We used a machine-learned model to estimate what the named method would give for every value below; these are not calculations or measurements. Some random noise has been added.

With the ML-r2SCAN functional, the work of separation (relaxed separated slabs minus the joined interface, per unit area, with the impurity on its preferred side) for the Cd(0001)/YF$_{3}$(010) (β-YF3 structure) interface with carbon at a dose of 9.6e14 cm^-2 (remark: not checked against measurements) works out to 0.26 J m⁻².
The relaxed work of separation that ML-r2SCAN+rVV10 assigns to Pd(111) bonded to Mo$_{2}$C(111) (ζ-Fe2N structure) with a sheet density of 7.1e14 fluorine atoms per cm² in between (remark: this method has passed no lab check, and failed one on pairs that react) is 1.09 J m⁻².
We report the ML-HSE06 capture energy (drop in energy on adding one neutral interstitial to the neutral cluster) for platinum at an interstitial site bound to the AsV cluster in silicon (Si) as 4.7 eV.
The predicted E_b (positive = bound) for neutral pair from neutral constituents for Re on Ga's site next to interstitial vanadium in InGaZnO4 (P2/m, an ordered alloy), using ML-HSE06, is 1.1 eV.
For the dopant segregation energy (best interface site relative to the semiconductor interior, negative if the interface is preferred) for the F_i defect at the junction of Ca$_{0.8}$Ge$_{0.2}$O$_{1.2}$ and SiGe(100) (remark: an idealized interface; a learned potential made the glass), the ML-r2SCAN value is -2.02 eV.
If you need the relaxed separation energy per unit area for the Ag(001)/MoSi$_{2}$(001) (molybdenum disilicide structure) junction incorporating oxygen at 9.8 atoms per nm² (remark: not checked against measurements), ML-r2SCAN gives 0.4 J m⁻².
For a system consisting of the Sb4V complex in diamond cubic Si (Fd3̄m, No. 227) with interstitial boron attached (remark: all defects neutral), the ML-HSE06 stepwise interstitial binding energy is 3.7 eV.
For a pair made of substitutional aluminum and substitutional lithium in Ge, ML-HSE06 gives the E_bind for neutral pair from neutral constituents (positive if bound) as 0.65 eV.
Evaluating the segregation energy (final minus initial energy as the dopant leaves the semiconductor interior for the best interface site) for the As_Si substitutional defect at an interface site in the ScCu/Si(100) stack (remark: an idealized interface) with ML-r2SCAN gives -0.3 eV.
The ML-r2SCAN+rVV10 number for the relaxed separation work (lower of the values for leaving the impurity on the film or on the substrate) of Pd(001) in contact with HfO$_{2}$(111) (baddeleyite structure) across an interface containing 1.2e15 atoms/cm² of fluorine (remark: this method failed a lab check: a work of adhesion's change between two substrates) is 1.8 J m⁻².
In this work, the interfacial work of separation (both surfaces relaxed, impurity retained by the one that binds it more strongly) for Sb(0001) deposited over chromium at an areal density of 8.2 nm^-2 on Si-ended W$_{5}$Si$_{3}$(110) (W5Si3 structure) (remark: not checked against measurements) at the ML-r2SCAN level is 1.8 J m⁻².
Note on a single lithium interstitial at the junction of Al$_{0.6}$Nd$_{0.4}$O$_{1.5}$ and Si(100) (remark: an idealized interface; a learned potential made the glass): best-site segregation energy (interface minus semiconductor interior) with ML-r2SCAN is -2.1 eV.
When Ta(110) deposited over 11.2 carbon atoms per square nanometre on Ti-ended Ti$_{5}$Si$_{3}$(0001) (Mn5Si3 structure) (remark: this method has passed no lab check, and failed one on pairs that react) is treated with ML-r2SCAN+rVV10, the work of adhesion (energy per area to part the interface into relaxed surfaces, leaving the impurity where the energy is lower) is 4.2 J m⁻².
